Note: every value here is a machine-learned estimate of the named method's result; none was calculated or measured. Some random noise has been added.

For Cu(111) on Ta-ended ε-Fe2N-type Ta2N(0001) with Si at an areal density of 4.1 nm^-2 where the two meet (remark: not checked against measurements), the work of separation after relaxation expected from ML-estimated r2SCAN is 2.9 J/m2.
If you need the binding energy (drop in energy from two distant neutral defects to one neutral pair) for a complex of the P-on-C substitution and S occupying one C site at nearest-neighbour separation in 3C-SiC, ML-estimated HSE06 gives about 1.4 eV.
For Ge (Fd-3m) with Au occupying one Ge site sitting right next to Cd on a host lattice site, the ML-estimated HSE06 pair binding energy (energy of the isolated neutral defects minus that of the neutral pair) is about 0.8 eV.
We consider monolayer WS2 with the Al adatom sitting right next to one Na atom adsorbed on the sheet, for which the ML-estimated HSE06 neutral-state binding energy is about 1.3 eV.
Entry for Li at an interstitial site at the plane of contact between Gd3Si5 (AlB2 type with ordered vacancies) and Si(110) (remark: an idealized interface): ML-estimated r2SCAN segregation energy per dopant atom = about -0.67 eV.
Next is Br at a site normally held by C paired with interstitial Ti at nearest-neighbour distance in 4H-SiC (remark: all defects neutral), where ML-estimated HSE06 puts the defect-pair binding energy at about 0.44 eV.
The ML-estimated r2SCAN result for the interfacial work of separation (both surfaces relaxed, impurity retained by the one that binds it more strongly) of the Nb(110)/Ru-ended caesium chloride-type RuSi(111) junction incorporating Cl at a coverage of 1 ML (remark: not checked against measurements) is 0.4 J/m2.
Our ML-estimated HSE06 estimate of the binding energy (cost of moving the two defects far apart, all species neutral) for Zn at an interstitial site adjacent to the Cl interstitial in zinc-blende BAs is 1.7 eV.
Result for Be at a site normally held by Si at the boundary between SiGe(110) and a film of Re (remark: an idealized interface), ML-estimated r2SCAN level, interface segregation energy (referenced to the dopant inside the semiconductor, negative if the best interface site attracts it): -1.42 eV.
Note that the ML-estimated r2SCAN interfacial dopant segregation energy for one Sn atom in place of a host Si atom at the interface of K on SiGe(110) (remark: an idealized interface) is about -0.6 eV.
We report the ML-estimated r2SCAN impurity-modified work of separation for Os(0001) bonded to B-ended NbB2(0001) (aluminium diboride structure) with 3.4e14 Al atoms per square centimetre in between (remark: not checked against measurements) as about 1.5 J/m2.
Note that the ML-estimated r2SCAN+rVV10 relaxed work of separation for Sc2O3(110) (bixbyite structure) covered first with Si at 11.0 atoms per nm² and then with Ba(110) (remark: this method failed a lab check: a work of adhesion's change between two substrates) is about 0.7 J/m2.
ML-estimated HSE06 puts the neutral-pair binding energy for a pair of adjacent defects in silicon comprising B on a host lattice site and Nb at a site normally held by Si at 1.64 eV.
For Bi at a site normally held by O directly beside H occupying one O site in zircon, ZrSiO4, ML-estimated HSE06 gives the neutral-pair binding energy as about -0.24 eV.
For reference, the ML-estimated HSE06 binding energy (cost of moving the two defects far apart, all species neutral) for a complex of interstitial F and H occupying one O site at nearest-neighbour separation in rock-salt MgO is 3.99 eV.
Our ML-estimated HSE06 estimate of the binding energy (neutral pair relative to its separate neutral parts, positive if bound) for C containing interstitial Nb and Se on the C sublattice as nearest neighbours is 1.6 eV.
